Neural-network predictions for possibly hypothetical materials (not first-principles results).

With ML-r²SCAN+rVV10, we obtain for Zr<sub>13</sub>Hf<sub>10.3</sub>La<sub>5.5</sub>Si<sub>5.5</sub>O<sub>65.8</sub> glass (remark: a learned potential made the glass) a ΔE<sub>form</sub> of -3.60 eV/atom.
Calculations on Si<sub>22.5</sub>Ti<sub>5.5</sub>P<sub>4.6</sub>O<sub>67.4</sub> glass with ML-r²SCAN+rVV10 (remark: a learned potential made the glass) yield a ΔE<sub>form</sub> of -2.92 eV/atom.
With ML-r2SCAN meta-GGA, we obtain for cobalt-tungsten-hafnium glass (63 at.% Co, 31 at.% W and 6 at.% Hf) (remark: a learned potential made the glass) a ΔE<sub>form</sub> of 0.21 eV/atom.
Calculations on iron-cobalt-phosphorus glass (71 at.% Fe, 19 at.% Co and 10 at.% P) with ML-r2SCAN meta-GGA (remark: a learned potential made the glass) yield a ΔE<sub>form</sub> of -0.02 eV/atom.
Calculations on amorphous Fe44Hf39Cu17 oxide with ML-r²SCAN+rVV10 (remark: a learned potential made the glass) yield a ΔE<sub>form</sub> of -2.71 eV/atom.
With ML-r²SCAN+rVV10, we obtain for amorphous Al66Ge27Sn7 oxide (remark: a learned potential made the glass) a ΔE<sub>form</sub> of -2.64 eV/atom.
Calculations on B<sub>0.541</sub>C<sub>0.324</sub>N<sub>0.135</sub>:H glass (26 at.% H, ρ = 2.634 g/cm³) with ML-r²SCAN+rVV10 (remark: a learned potential made the glass) yield a ΔE<sub>form</sub> of 0.10 eV/atom.
Calculations on Sc<sub>17.8</sub>Hf<sub>17.4</sub>Zr<sub>1.1</sub>O<sub>63.7</sub> glass with ML-r²SCAN+rVV10 (remark: a learned potential made the glass) yield a ΔE<sub>form</sub> of -3.76 eV/atom.
Calculations on amorphous Si66Ni25Al9 oxynitride with 90% N with ML-r²SCAN+rVV10 (remark: a learned potential made the glass) yield a ΔE<sub>form</sub> of -1.15 eV/atom.
Calculations on amorphous Si71K16Al13 oxide with ML-r²SCAN+rVV10 (remark: a learned potential made the glass) yield a ΔE<sub>form</sub> of -2.96 eV/atom.
Calculations on amorphous Ge14Se73Te13 with ML-r²SCAN+rVV10 (remark: a learned potential made the glass) yield a ΔE<sub>form</sub> of -0.03 eV/atom.
Calculations on amorphous Hf57Si38Al5 oxide with ML-r²SCAN+rVV10 (remark: a learned potential made the glass) yield a ΔE<sub>form</sub> of -3.38 eV/atom.
With ML-r²SCAN+rVV10, we obtain for Zr<sub>20.9</sub>Nb<sub>7.8</sub>Al<sub>3.9</sub>O<sub>67.3</sub> glass (remark: a learned potential made the glass) a ΔE<sub>form</sub> of -3.40 eV/atom.
Calculations on amorphous Zr53Fe22P25 with ML-r2SCAN meta-GGA (remark: a learned potential made the glass) yield a ΔE<sub>form</sub> of -0.63 eV/atom.
Calculations on amorphous Si73C19H8 at 2.219 g/cm³ with ML-r²SCAN+rVV10 (remark: a learned potential made the glass) yield a ΔE<sub>form</sub> of 0.27 eV/atom.
Calculations on amorphous Ge26Sb19Se41Te14 with ML-r²SCAN+rVV10 (remark: a learned potential made the glass) yield a ΔE<sub>form</sub> of -0.10 eV/atom.
Calculations on Mg<sub>17.6</sub>Pb<sub>14.5</sub>Hf<sub>11.9</sub>O<sub>55.9</sub> glass with ML-r²SCAN+rVV10 (remark: a learned potential made the glass) yield a ΔE<sub>form</sub> of -2.71 eV/atom.
With ML-r²SCAN+rVV10, we obtain for amorphous Ag77In18Zr5 oxide (remark: a learned potential made the glass) a ΔE<sub>form</sub> of -1.03 eV/atom.
Calculations on germanium-arsenic-selenium glass (32 at.% Ge, 13 at.% As and 55 at.% Se) with ML-r²SCAN+rVV10 (remark: a learned potential made the glass) yield a ΔE<sub>form</sub> of -0.14 eV/atom.
With ML-r²SCAN+rVV10, we obtain for amorphous Hf48Si31Zr13Mg8 oxide (remark: a learned potential made the glass) a ΔE<sub>form</sub> of -3.41 eV/atom.
Calculations on amorphous Sb44Se56 with ML-r²SCAN+rVV10 (remark: a learned potential made the glass) yield a ΔE<sub>form</sub> of -0.16 eV/atom.
Calculations on amorphous Co43Al38Hf11Li8 oxide with ML-r²SCAN+rVV10 (remark: a learned potential made the glass) yield a ΔE<sub>form</sub> of -2.69 eV/atom.
With ML-r²SCAN+rVV10, we obtain for germanium-tellurium-selenium glass (13 at.% Ge, 21 at.% Te and 66 at.% Se) (remark: a learned potential made the glass) a ΔE<sub>form</sub> of -0.02 eV/atom.
With ML-r²SCAN+rVV10, we obtain for Ti<sub>23.7</sub>Zr<sub>9.7</sub>O<sub>66.7</sub> glass (remark: a learned potential made the glass) a ΔE<sub>form</sub> of -3.42 eV/atom.
Calculations on Si<sub>20</sub>Nb<sub>9.5</sub>Ge<sub>2.2</sub>O<sub>68.3</sub> glass with ML-r²SCAN+rVV10 (remark: a learned potential made the glass) yield a ΔE<sub>form</sub> of -2.83 eV/atom.
Calculations on Ti<sub>21.7</sub>Al<sub>7.8</sub>Bi<sub>6.1</sub>O<sub>64.3</sub> glass with ML-r²SCAN+rVV10 (remark: a learned potential made the glass) yield a ΔE<sub>form</sub> of -3.00 eV/atom.
With ML-r²SCAN+rVV10, we obtain for Al<sub>27.1</sub>Ta<sub>4.1</sub>Ti<sub>4.1</sub>Zr<sub>1.9</sub>O<sub>62.8</sub> glass (remark: a learned potential made the glass) a ΔE<sub>form</sub> of -3.24 eV/atom.
With ML-r²SCAN+rVV10, we obtain for amorphous Si87Nb13 oxynitride with 14% N (remark: a learned potential made the glass) a ΔE<sub>form</sub> of -2.62 eV/atom.
With ML-r²SCAN+rVV10, we obtain for amorphous Ta80Si16Cu4 oxide (remark: a learned potential made the glass) a ΔE<sub>form</sub> of -2.98 eV/atom.
Calculations on amorphous Ta32Si27Mo24Y17 oxide with ML-r²SCAN+rVV10 (remark: a learned potential made the glass) yield a ΔE<sub>form</sub> of -2.97 eV/atom.
Calculations on iron-tantalum-boron glass (60 at.% Fe, 9 at.% Ta and 31 at.% B) with ML-r2SCAN meta-GGA (remark: a learned potential made the glass) yield a ΔE<sub>form</sub> of -0.04 eV/atom.
Calculations on W<sub>16</sub>Zn<sub>14.6</sub>Ba<sub>3.4</sub>O<sub>66</sub> glass with ML-r²SCAN+rVV10 (remark: a learned potential made the glass) yield a ΔE<sub>form</sub> of -2.17 eV/atom.